Compound; Symmetry; Case; Functional; Remark; Result
Sr-terminated SrZrO₃(101) covered by Hf(0001); -; -; ML-r²SCAN+rVV10 with HSE06 band edges; -; n-type barrier height 0.7 eV
aluminum silicon zirconium germanium oxide glass (Al₀.₄₂Si₀.₂₂Zr₀.₁₈Ge₀.₁₈O₁.₇₉); -; -; ML-r²SCAN+rVV10; a learned potential made the glass; ΔE_form -2.9 eV/atom
Mg4SnTaN6; P4/mmm; -; ML-DFT-HSE06; -; predicted band-gap energy 0.0 eV
B-Co-P glass (34 at.% Co and 29 at.% P, balance B); -; -; ML-DFT-r2SCAN; a learned potential made the glass; ΔE_form -0.1 eV/atom
Hf3W on amorphous HfO2; -; -; ML-DFT-r2SCAN; "a learned potential made the glass; this method failed a lab check"; effective work function 3.5 eV
monoclinic BiVO₄(010)/hexagonal PbI₂(0001) [4H polytype]; -; -; ML-r²SCAN+rVV10 with HSE06 band edges; -; ΔEv (BiVO₄ relative to PbI₂) -1.2 eV
bilayer of Te₂CoS₄; -; -; ML-r²SCAN+rVV10; this method failed a lab check; W_sep 0.43 J/m2
tetragonal AgAs₂CaNi(310) surface; P4mm; -; ML-BEEF-vdW, on RPBE's structures; -; BEEF-vdW hydrogen adsorption energy E_ads 0.1 eV
monoclinic AcCl₂F₄H₃La₂(20-1) surface; C2/m; from the bulk band edges; ML-DFT-HSE06; -; ionization potential 7.3 eV
LaHfN2; P63/mmc; (10-10) surface; ML-DFT-r2SCAN; -; E_vac − EF 2.5 eV
cubic Co₂FeAl(110) deposited on monoclinic Y₂Si₂O₇(010); -; -; ML-r²SCAN+rVV10 with HSE06 band edges; this method failed a lab check; n-type barrier height 2.9 eV
orthorhombic Ga₂GeS(010) surface; Pbam; -; ML-DFT-r2SCAN; -; γ_surf 0.6 J/m2
orthorhombic S₃SbSnTl; Cmce; -; ML-r²SCAN+rVV10; -; hole eff. mass 0.6 m_e
tetragonal Ho₂MgSn₂; P4/mbm; V_Ho⁰ defect, holmium chemical potential at its upper limit; ML-DFT-r2SCAN; -; E_form 3.0 eV
ZrN(100)–1L GaTe interface; -; -; ML-r²SCAN+rVV10; -; unrelaxed W_sep 1.0 J/m2
amorphous Al41Sc39Hf20 oxide; -; -; ML-r²SCAN+rVV10; a learned potential made the glass; mass density (ρ) 5.0 g/cm3
amorphous As74Se21Te5; -; -; ML-r²SCAN+rVV10; a learned potential made the glass; ΔE_form 0.1 eV/atom
monoclinic CeI₃O₉(100) surface; P2₁/c; from the bulk band edges; ML-DFT-HSE06; -; ionization potential 6.6 eV
triclinic O₁₂SnV₆; P-1; -; ML-r²SCAN+U; -; shear modulus 78 GPa
AgCdYSe3; Cm; I on Se's site; ML-DFT-HSE06; further charges may be stable; transition level ε(+1/0) measured from the VBM 1.6 eV
CaCuBa2; Cmcm; -; ML-DFT-r2SCAN; -; r2SCAN plasma frequency 2.3 eV
Cd₀.₅₆₂₅Hg₀.₄₃₇₅Te/Mg₀.₁₂₅Cd₀.₈₇₅Te (substrate: MgTe(110)); -; -; ML-HSE06 + SOC; this method failed a lab check; ΔEv (Hg₀.₄₃₇₅Cd₀.₅₆₂₅Te relative to Cd₀.₈₇₅Mg₀.₁₂₅Te) 0.3 eV
cubic ScPt₃(110) deposited on hexagonal CaP(10-10); -; -; ML-r²SCAN+rVV10 with HSE06 band edges; this method failed a lab check; n-type barrier height 0.6 eV
film of rhombohedral KTbS₂(0001) on TaN(10-10) [P-62m]; -; -; ML-r²SCAN+rVV10; this method failed a lab check; ideal work of separation 0.7 J/m2